crystal  symmetry  case  method  remark  result
amorphous P0.33Se0.67  -  -  ML-DFT (r2SCAN)  a learned potential made the glass  ε(0) 10.0
Ti3C2Cl2/1L-SnO contact  -  -  ML-r2SCAN+rVV10 with HSE06 band edges  this method failed a lab check  barrier height Φ_Bn 2.50 eV
BiS3Sc  R-3m  (10-17) surface  ML-r2SCAN+D4  -  valence band maximum below the vacuum level 5.90 eV
Hf2Si/InP(100) stack  -  -  ML-DFT (r2SCAN)  -  areal energy density of the interface 0.16 J/m²
HoO6Rb2Tl3  C2/m  -  ML-hybrid DFT (HSE06)  4f levels left out  predicted electronic band gap 1.83 eV
Ba3S8V2  R-3m  -  ML-r2SCAN+rVV10  -  predicted electronic band gap 1.46 eV
amorphous silicon barium zirconium oxynitride (Ba/(Si+Ba+Zr) = 0.27, Zr/(Si+Ba+Zr) = 0.1, N/(N+O) = 0.07)  -  -  ML-r2SCAN+rVV10  a learned potential made the glass  E-modulus 65 GPa
Hf2Fe8AsW  Immm  -  ML-hybrid DFT (HSE06)  -  predicted electronic band gap 0.00 eV
GaAs0.875P0.125/CdS on GaAs(001)  -  -  ML-HSE06+SOC  this method failed a lab check  hole barrier from GaAs0.875P0.125 into CdS 1.30 eV
NiIrO3  R-3  -  ML-PBEsol+U  -  static dielectric constant 17.9
Ti in Cu at 400 K  -  -  ML-DFT (r2SCAN)  -  ΔG_seg at grain boundaries -0.48 eV
CeHgO8V2  I-4m2  (211) surface  ML-r2SCAN+rVV10  -  E_surf 0.78 J/m²
GeMg2Se3TeZn  Cm  (010) surface  ML-DFT (r2SCAN)  -  E_ad of O using r²SCAN 0.33 eV
amorphous Si29Te71  -  -  ML-r2SCAN+rVV10  a learned potential made the glass  E-modulus 16.1 GPa
Si3W4Zr  I4/mcm  (211) surface  ML-DFT (r2SCAN)  -  WF 4.35 eV
bcc Mo  -  dilute Al solute  ML-DFT (r2SCAN)  -  enthalpy of dissolution of the solute from its elemental form -0.65 eV
amorphous Ge0.11Sb0.35Te0.54  -  -  ML-r2SCAN with HSE06's shift  a learned potential made the glass; this method failed a lab check  predicted optical band gap E_g from the Tauc plot 0.59 eV
amorphous Ge0.07As0.09Te0.84  -  -  ML-r2SCAN+rVV10  a learned potential made the glass  ρ 5.56 g/cm3
PtRhSb4  P21/c  -  ML-hybrid DFT (HSE06)  -  predicted electronic band gap 0.00 eV
O6SSc2  P42/mnm  neutral vacant oxygen site, O-rich  ML-DFT (r2SCAN)  -  energy of formation 3.24 eV
InxGa1−xAs (x = 0.25)/AlxGa1−xP (x = 0.1875) heterojunction on GaAs0.375P0.625(001)  -  -  ML-HSE06+SOC  this method failed a lab check  electron barrier from In0.25Ga0.75As into Al0.1875Ga0.8125P 0.21 eV
Al4GeSb2Te  I-42m  -  ML-r2SCAN, averaged at 300 K, over all directions  -  average effective mass of holes 0.43 m0
Ba2HfO13PbSi4  Cm  (110) surface  ML-DFT (r2SCAN)  -  valence band maximum below the vacuum level 5.95 eV
Cs5Gd2In3O10  Cmcm  (101) surface  ML-r2SCAN+rVV10  -  valence band maximum below the vacuum level 3.37 eV
bilayer of Mg2In2S5  -  -  ML-r2SCAN+rVV10  this method failed a lab check  energy per unit area required to separate the layers 0.325 J/m²
Ho3Cu4Ba4  C2/m  -  ML-DFT (r2SCAN)  -  electron-phonon resistivity at 300 K 115 μΩ-cm
F2O4V3  Pc  -  ML-r2SCAN+U  -  bulk modulus B_0 187 GPa
Ag2HgSSe3Si  P1  -  ML-hybrid DFT (HSE06)  -  clamped-ion dielectric permittivity ε(∞) 6.91
PtGe2S6  C2/c  -  ML-DFT (r2SCAN)  -  static dielectric constant 9.4
Ba3Mn2O4Cl2  I4/mmm  -  ML-r2SCAN+U  -  shear modulus μ 33.0 GPa
Rh4Sn2Sr  P42/mnm  -  ML-DFT (r2SCAN)  -  plasma frequency ω_p 3.26 eV
AlCoGe3O9  P4/m  -  ML-r2SCAN+U and HSE06  -  static dielectric constant 8.8